# Neural-network predictions for materials that may not exist (not simulated directly)

1. amorphous Hf0.7Al0.3O1.13N0.48 on GaN: ML-r2SCAN with hybrid band edges (remark: a learned potential made the glass; this method failed a lab check) conduction band step from GaN to Hf0.7Al0.3O1.13N0.48 1.31 eV
2. InAsSe3 [Cmc21]: ML-r2SCANh estimated E_gap 1.41 eV